A fitted model's guesses for materials that may not exist (not first-principles results).

crystal & symmetry & case & functional & remark & result \\
\hline
amorphous Ta₂Zr₂O₉/GaN interface & - & - & ML-r²SCAN with hybrid band edges & a learned potential made the glass; this method failed a lab check & CBO (barrier for electrons) 1.32 eV \\
amorphous GeSbS (atomic ratio Ge:Sb:S = 12:8:80) & - & - & an ML model of a learned potential & - & mass per unit volume 2.57 g cm⁻³ \\
amorphous Ta₁₈.₈P₇.₈Zr₂.₃O₇₁.₁ & - & - & ML-r²SCAN+rVV10 & a learned potential made the glass & E 79 GPa \\
Ba2Zn2Sn & Cmmm & (010) surface & ML-r2SCAN meta-GGA & - & specific surface energy 0.51 J m⁻² \\
Pnma GdAlO3(001) on P-3m1 HfSe2(0001) & - & - & ML-r²SCAN+rVV10 & this method failed a lab check & separation work 0.40 J m⁻² \\
In4SbAs3 & P-43m & (210) surface & ML-r²SCAN+rVV10 & - & specific surface energy 0.81 J m⁻² \\
Ta(110) coating on X2 oxyorthosilicate-type Y₂SiO₅(001) & - & - & ML-r²SCAN+rVV10 & this method failed a lab check & ideal work of separation (W_sep) 1.51 J m⁻² \\
rhombohedral RbDyO₂(101̄4) covered by trigonal Ag₂F(101̄0) & - & - & ML-r²SCAN+rVV10 with HSE06 band edges & this method failed a lab check; 4f levels left out & barrier height ΦBn 3.41 eV \\
monoclinic Na₃Cu₂AuGa₄Al₂O₁₂ & C2/m, #12 & (110) facet & ML-r2SCAN meta-GGA & - & IP 4.39 eV \\
RuAl(110) coating on FeB-type TiSi(001) & - & - & ML-r²SCAN+rVV10 & this method failed a lab check & ideal work of separation (W_sep) 3.81 J m⁻² \\
rhombohedral Be₂GeON₂ & R3̄m, #166 & - & ML-r²SCAN+rVV10 & - & estimated band-gap energy 4.01 eV \\
orthorhombic Sc₄CoPt₃ & Pbam, #55 & (210) facet & an ML model of the study of adsorption in HSE06 (starting from r²SCAN+rVV10's structures) & - & hybrid-DFT (HSE06) adsorption energy for *H -0.86 eV \\
trigonal SnI₂ (tin(II) iodide) & P3̄m1, #164 & - & ML-r2SCAN meta-GGA & - & r2SCAN high-frequency relative permittivity 6.38 \\
In₀.₂₅Al₀.₇₅As₀.₁₈₇₅P₀.₈₁₂₅/CdMgS (12.5% Cd) interface on Si₀.₂₅Ge₀.₇₅(001) & - & - & ML-HSE06 with spin–orbit coupling & this method failed a lab check & valence band offset of In₀.₂₅Al₀.₇₅As₀.₁₈₇₅P₀.₈₁₂₅ with respect to Cd₀.₁₂₅Mg₀.₈₇₅S 1.79 eV \\
ZnRh2SiS6 & Imm2 & Co on S's site & ML-r²SCAN with HSE06 band edges & further charges may be stable & (0/-) defect level above the top of the valence band 1.21 eV \\
Bi2GeO5 & P4mm & - & ML-r²SCAN+U+rVV10 & - & estimated band-gap energy 1.96 eV \\
Ia-3 Y2O3(110) on Cmce BaB2Se6(001) & - & - & ML-r²SCAN+rVV10 & this method failed a lab check & separation work 0.48 J m⁻² \\
cubic AcNb₆Sb₄Te₁₀ & I4̄3m, #217 & - & ML-r2SCAN meta-GGA & - & ΔEf -0.61 eV per atom \\
amorphous Y0.8Ga0.2O1.5 on Si & - & - & ML-r²SCAN with hybrid band edges & a learned potential made the glass; this method failed a lab check & CBO (barrier for electrons) 1.43 eV \\
cubic Cs₂TcCl₆ (cesium hexachlorotechnetate) & Fm3̄m, #225 & temperature: 300 K & ML-r²SCAN+rVV10 & - & lattice contribution to thermal conductivity in the isotopically pure limit 0.93 W m⁻¹ K⁻¹ \\
rock-salt KF(100) on top of rhombohedral Al₂O₃(011̄2) & - & - & ML-r²SCAN+rVV10 with HSE06 band edges & - & valence band offset of KF with respect to Al₂O₃ -2.92 eV \\
Cs2CuCdInS4 & Cc & - & ML-HSE06 hybrid DFT & - & electronic dielectric constant 4.42 \\
GaVO4 & I41/a & (112) surface, from the bulk band edges & ML-HSE06 hybrid DFT & - & IP 9.07 eV \\
monolayer PtS2 on Mo(100) & - & - & ML-r²SCAN+rVV10 with HSE06 band edges & this method failed a lab check & barrier height ΦBn 1.73 eV \\